a-Si27.8Ti6.5Al1.8O49.2N14.7
functional: an ML model of a learned potential
mass density: 2.6 g/cm³